Estimates, from a fitted model

Columns: ML-estimated atomic volume Ω [Å³]; ML-estimated heat of formation [eV per atom]
La6Na2S13: 24 -2.08
TeBr4H6N2Cl4: 19.9 -0.38
Sb4H2SeO10: 13.2 -1.36
CeAs2N2O8: 15.8 -1.54
KTaPO5: 14.5 -2.81
LiEu2PtO6: 11.9 -2.37
Gd2PtN2O8: 13.0 -1.83
LaSmV2O8: 14.3 -3.16
Ag9Co2Hg3Se8: 21 -0.19
FeP3N3Br3Cl6: 26 -0.64
Al6Ag3CBr15O5: 29 -1.49
NdAsTaO: 17.9 -2.00
K2CoSi2F12: 13.6 -3.21
Li6Ga2Si3O2F20: 10.7 -3.25
Cr1.9W0.1TeO6: 10.4 -1.87
AsH8C2SO3: 10.5 -0.57
SeMgPdGe (F-43m): 18.9 -0.67
Rb0.04Cu1.96V3SnS8: 17.7 -0.82